According to ML-r²SCAN+rVV10, against HSE06's band edges, Os on V's site in V2O5 in Pnma has an ionisation energy of the defect's deepest level with respect to the closer band edge of 1.48 eV. According to ML-r2SCAN meta-GGA, LaPtAl4Ge2 in R-3m, No. 166 has an energy of the lowest plasmon mode of 15.2 eV. According to ML-r²SCAN+rVV10, Ba2AuPtBi4 in Amm2 has a DOS at EF with SOC of 0.345 per eV per atom. According to ML-r2SCAN meta-GGA, NdSeCl in P4/nmm, No. 129 has a hole-polaron binding energy Eb of 46 meV. According to ML-r2SCAN meta-GGA, Al2Ni6AgPt3 in C2 has a ρ0 × λ of 13.5 ×10⁻¹⁶ Ω m². According to ML-r²SCAN+rVV10, LaScSb2 in R-3m, No. 166 has an interband ε2 averaged over 800–2500 nm of 11.7. According to ML-r2SCAN meta-GGA, SrRu3Sb3 in P6_3/m, No. 176 has a T_Debye of 268 K. At the ML-r2SCAN meta-GGA level, La12YCo7 in R-3, No. 148 shows an interband imaginary permittivity ε″ at 2 eV of 23.4.